Formula	Space group	Functional	Predicted energy band gap [eV]
CoTcO₃	No. 155	ML-DFT-HSE06	2.56
KLaBe₂H₈	No. 166	ML-DFT-HSE06	4.32
K₇Mn₈Cr₃F₃₃	No. 119	ML-DFT-HSE06	3.09
Hf₃Sb₂N₂	No. 166	ML-DFT-HSE06	0.00
Cu₂ZnSnTe₃Se	No. 8	ML-HSE06+D3	0.48
AgBrCl₆	No. 12	ML-DFT-HSE06	2.05
AgSrAsO₄	No. 63	ML-DFT-HSE06	3.10
Ca₂MnNiF₈	No. 145	ML-DFT-HSE06	5.24
Hf₃H₁₀	No. 6	ML-DFT-HSE06	0.00
PdMo(NH3)4O4	I41/amd	ML-DFT-HSE06	4.54
Fe3AgP8	P2/m	ML-DFT-HSE06	0.00
K2TiBr6	C2/c	ML-DFT-HSE06	2.67
ordered K₀.₅Na₁.₅Mg₃Si₂	No. 92	ML-DFT-HSE06	0.53
Sc3BiAsP	Cm	ML-DFT-HSE06	0.00
RbUOCl4	C2/m	ML-DFT-HSE06	3.61
C₁₂H₁₀FN₃O	No. 4	ML-DFT-HSE06	4.03
ordered Ba₀.₄Ca₀.₆EuI₂.₄Cl₁.₆	No. 146	ML-DFT-HSE06	3.24
Li₂CaTiO₄	No. 31	an ML model of an optimally tuned hybrid with spin-orbit coupling	7.79
LaZrF₇	No. 4	ML-DFT-HSE06	8.69
TlGdP₂O₇	No. 5	ML-DFT-HSE06	5.77
KOsBr6	R-3m	ML-DFT-HSE06	1.42
Si₂₅N₂₃	No. 166	ML-DD-r2SCANH	1.73
Li₃La₂V₃O₁₂	No. 15	ML-G0W0 with spin-orbit coupling	5.87
PbCrTeO₆	No. 5	ML-DFT-HSE06	2.19